According to ML-r2SCAN, the (001) facet of AgAl2LiO8Zn4 (space group #6) has a γ_surf of 0.93 J m⁻².